Machine-learning estimates, not calculations

{"compound": "Fm-3m TiC(100) on P63/mmc Mo2GaC(0001)", "method": "ML-predicted r2SCAN+rVV10", "work of separation W_sep [J m⁻²]": 4.42}
{"compound": "rhombohedral PtTe(0001)/orthorhombic AgCuS(001) stack", "method": "ML-predicted r2SCAN+rVV10", "remark": "this method failed a lab check: work of separation", "work of separation W_sep [J m⁻²]": 0.7}
{"compound": "Pm-3m Ti3InN(111) on P63/mmc NiSb(10-11)", "method": "ML-predicted r2SCAN+rVV10", "work of separation W_sep [J m⁻²]": 3.08}
{"compound": "hexagonal NbSe2(0001)/cubic YSb(100) stack", "method": "ML-predicted r2SCAN+rVV10", "work of separation W_sep [J m⁻²]": 0.72}
{"compound": "Fd-3m LuIr2(110) on Fm-3m HgPo(110)", "method": "ML-predicted r2SCAN+rVV10", "work of separation W_sep [J m⁻²]": 2.66}
{"compound": "NaCl-type ThP(100)/monoclinic ZrTe3(001) stack", "method": "ML-predicted r2SCAN+rVV10", "work of separation W_sep [J m⁻²]": 1.06}
{"compound": "hexagonal Ti2GaC(0001)/hexagonal BN(0001) stack", "method": "ML-predicted r2SCAN+rVV10", "remark": "this method failed a lab check: work of separation", "work of separation W_sep [J m⁻²]": 1.15}
{"compound": "TiAl3-type NbGa3(101)/tetragonal Mo5Si3(100) stack", "method": "ML-predicted r2SCAN+rVV10", "work of separation W_sep [J m⁻²]": 3.95}
{"compound": "L12 ThRh3(111)/hexagonal PtSb(10-10) stack", "method": "ML-predicted r2SCAN+rVV10", "work of separation W_sep [J m⁻²]": 2.51}
{"compound": "cubic Mo3Si(100)/cubic V3Sb(100) stack", "method": "ML-predicted r2SCAN+rVV10", "work of separation W_sep [J m⁻²]": 5.07}
{"compound": "cubic RuAl(111)/hexagonal MoSe2(0001) stack", "method": "ML-predicted r2SCAN+rVV10", "remark": "this method failed a lab check: work of separation", "work of separation W_sep [J m⁻²]": 1.37}
{"compound": "cubic NiAl(110)/orthorhombic SrZrO3(010) stack", "method": "ML-predicted r2SCAN+rVV10", "remark": "this method failed a lab check: work of separation", "work of separation W_sep [J m⁻²]": 1.39}
{"compound": "B1 LiF(100)/monoclinic Gd3BiO3(100) stack", "method": "ML-predicted r2SCAN+rVV10", "work of separation W_sep [J m⁻²]": 0.64}
{"compound": "cubic LaMg2(100)/cubic ErSb(100) stack", "method": "ML-predicted r2SCAN+rVV10", "work of separation W_sep [J m⁻²]": 1.53}
{"compound": "cubic KCl(100)/cubic KHgF3(100) stack", "method": "ML-predicted r2SCAN+rVV10", "work of separation W_sep [J m⁻²]": 0.9}
{"compound": "Ce(001)/SnO2-terminated cubic perovskite-structured BaSnO3(001) interface", "method": "ML-predicted r2SCAN+rVV10", "remark": "this method failed a lab check: a work of adhesion's change between two substrates", "work of separation W_sep [J m⁻²]": 2.97}
{"compound": "P4/mmm FePt(001) on F-43m GaAs(100)", "method": "ML-predicted r2SCAN+rVV10", "remark": "this method failed a lab check: work of separation", "work of separation W_sep [J m⁻²]": 3.39}
{"compound": "anti-ThCr2Si2-type La2BiO2(101)/tetragonal BaSe3(100) stack", "method": "ML-predicted r2SCAN+rVV10", "remark": "this method failed a lab check: work of separation", "work of separation W_sep [J m⁻²]": 2.05}
{"compound": "I-42m Zr3GeO8(101) on Pmn21 Ag3PS4(100)", "method": "ML-predicted r2SCAN+rVV10", "work of separation W_sep [J m⁻²]": 0.94}
{"compound": "cubic Ir(111)/cubic GaN(111)B stack", "method": "ML-predicted r2SCAN+rVV10", "remark": "this method failed a lab check: work of separation", "work of separation W_sep [J m⁻²]": 2.88}
{"compound": "cubic Cu3Au(110)/tetragonal Cu2ZnGeS4(110) stack", "method": "ML-predicted r2SCAN+rVV10", "remark": "this method failed a lab check: work of separation", "work of separation W_sep [J m⁻²]": 1.28}
{"compound": "tetragonal Nb5Ge3(110)/orthorhombic YSi(001) stack", "method": "ML-predicted r2SCAN+rVV10", "work of separation W_sep [J m⁻²]": 2.78}
{"compound": "Pnma YCuS2(001) on Fm-3m CeO2(111)", "method": "ML-predicted r2SCAN+rVV10", "work of separation W_sep [J m⁻²]": 0.58}
{"compound": "B2 ThTe(110)/tetragonal NbTe4(110) stack", "method": "ML-predicted r2SCAN+rVV10", "work of separation W_sep [J m⁻²]": 1.56}
{"compound": "cubic MgPd(100)/NaCl-type PaN(100) stack", "method": "ML-predicted r2SCAN+rVV10", "work of separation W_sep [J m⁻²]": 2.89}
{"compound": "orthorhombic AuSn4(001)/rhombohedral Sb2Te3(0001) stack", "method": "ML-predicted r2SCAN+rVV10", "remark": "this method failed a lab check: work of separation", "work of separation W_sep [J m⁻²]": 0.39}
{"compound": "Mg(0001)/ZrO2(100) (polar orthorhombic hafnia type) interface", "method": "ML-predicted r2SCAN+rVV10", "remark": "this method failed a lab check: a work of adhesion's change between two substrates", "work of separation W_sep [J m⁻²]": 1}
{"compound": "α-Al(111)/cubic HfRu(110) stack", "method": "ML-predicted r2SCAN+rVV10", "work of separation W_sep [J m⁻²]": 3.38}
{"compound": "tetragonal TiAl3(101)/A15 W(110) stack", "method": "ML-predicted r2SCAN+rVV10", "work of separation W_sep [J m⁻²]": 5.29}
{"compound": "Na(110) on Pd2Si(11−21) (Fe2P structure)", "method": "ML-predicted r2SCAN+rVV10", "remark": "this method has passed no lab check, and failed one on pairs that react", "work of separation W_sep [J m⁻²]": 1.47}
{"compound": "hexagonal MoP(10-11)/anti-ThCr2Si2-type La2BiO2(101) stack", "method": "ML-predicted r2SCAN+rVV10", "work of separation W_sep [J m⁻²]": 1.74}
{"compound": "tetragonal Ga2AsP(001) [zincblende (100)]/cubic RbAu(110) stack", "method": "ML-predicted r2SCAN+rVV10", "work of separation W_sep [J m⁻²]": 0.83}